Output of a DFT surrogate for known or invented materials

According to ML-r2SCAN, Y6In2CO in No. 225 has a ΔEf of -1.16 eV atom⁻¹.

According to ML-r2SCAN, Ir4Zn5Ga in C2/m has a ΔEf of -0.27 eV atom⁻¹.

At the ML-r2SCAN level, Ra3Te2O9 in No. 19 shows a ΔEf of -2.11 eV atom⁻¹.

At the ML-r2SCAN+rVV10 level, Cs3Ta3Zn4N2O18 in P-1 shows a ΔEf of -1.97 eV atom⁻¹.